Estimated by a model fitted to DFT

rutile SnO2 [P42/mnm], S substituting for O and the F_i defect on neighbouring sites by surrogate HSE06 -> binding energy (positive if they attract) (S_O(+2) + F_i(-1) → S_O–F_i(+1)) 1.65 eV
HfSiO4 [I41/amd], 1NN complex of one F atom in place of a host O atom with Cu on the Si sublattice by surrogate HSE06 -> binding energy (positive if they attract) (Cu_Si(-1) + F_O(+1) → Cu_Si–F_O(0)) 1.57 eV
ZrSiO4 [I41/amd], complex of indium at a zirconium site and a vacancy on the oxygen site by surrogate HSE06 -> pair binding energy for a Fermi level at the valence band's top 0.46 eV
α-quartz SiO2, nearest-neighbor pair of a sodium atom at an interstitial site and an arsenic atom occupying an oxygen site by ML-HSE06 (remark: shallow levels aren't counted) -> ε(+3/+2) above the valence band maximum 0.61 eV
hexagonal La2O3 [P-3m1], Sn on La's site next to Sn on La's site by estimated HSE06 (remark: shallow levels aren't counted) -> +2/0 level below the conduction band minimum 1.81 eV
ceria (CeO2) [Fm-3m], extra, interstitial Be atom beside Se in place of one O atom by ML-predicted HSE06 (remark: shallow levels aren't counted) -> +6/+4 ionization level above the VBM 0.65 eV
θ-Al2O3 [C2/m], Cu at an interstitial site adjacent to the Ge_Al substitutional defect by estimated HSE06 -> equilibrium binding energy at the valence band's top -1.54 eV
diamond cubic Si [Fd-3m], Te_Si substitutional defect in the first coordination shell of a single Ti atom replacing Si by estimated HSE06 -> binding energy of the complex formed via Te_Si(0) + Ti_Si(0) → Te_Si–Ti_Si(0) 0.7 eV